Surrogate-model predictions

According to estimated r2SCAN+rVV10, the Cu₃Au(110)/CuInTe₂(110) interface (remark: this method failed a lab check: work of separation) has a work of separation of 1.6 J/m². At the estimated r2SCAN+rVV10 level, the W₂C(010)/BiGaO₃(100) interface (remark: this method failed a lab check: work of separation) shows a work of separation of 2.89 J/m². According to estimated r2SCAN+rVV10, the Hf₃Te₂(001)/InAs(100) interface (remark: this method failed a lab check: work of separation) has a work of separation of 0.33 J/m². According to estimated r2SCAN+rVV10, R-3c LaAlO3(01-12) on R-3 La4Ti3O12(10-14) has a work of separation of 2.36 J/m². At the estimated r2SCAN+rVV10 level, F-43m YPtSb(100) on P63/m LaBr3(11-20) shows a work of separation of 0.55 J/m². According to estimated r2SCAN+rVV10, the PdS₂(001)/CaS(100) interface has a work of separation of 0.61 J/m². At the estimated r2SCAN+rVV10 level, P63/mmc Cr2AlC(0001) on Pm-3m ThRh3(111) shows a work of separation of 4.93 J/m². At the estimated r2SCAN+rVV10 level, the YCu₅(101̄0)/SiO₂(001) (I4̄2d) interface (remark: this method failed a lab check: work of separation) shows a work of separation of 2.71 J/m². At the estimated r2SCAN+rVV10 level, the MoGe₂(001)/LiO(0001) interface (remark: this method failed a lab check: work of separation) shows a work of separation of 0.99 J/m². According to estimated r2SCAN+rVV10, the Sc₂C(0001)/LiGa(111) interface has a work of separation of 1.61 J/m². At the estimated r2SCAN+rVV10 level, P4/mbm YB4(110) on Im-3m W(110) shows a work of separation of 4.47 J/m². According to estimated r2SCAN+rVV10, the Cu(110)/Nb₃Pt(110) interface has a work of separation of 4.34 J/m². According to estimated r2SCAN+rVV10, the Li₂PdO₂(001)/LiO(0001) interface has a work of separation of 1.27 J/m². At the estimated r2SCAN+rVV10 level, the cubic La(100)/TaSb₂(201̄) interface shows a work of separation of 2.51 J/m². At the estimated r2SCAN+rVV10 level, the Cd(101̄0)/SiC(110) (F4̄3m) interface (remark: this method failed a lab check: work of separation) shows a work of separation of 1.79 J/m². At the estimated r2SCAN+rVV10 level, the WC(101̄0)/Fe₃Si(100) interface shows a work of separation of 6.47 J/m².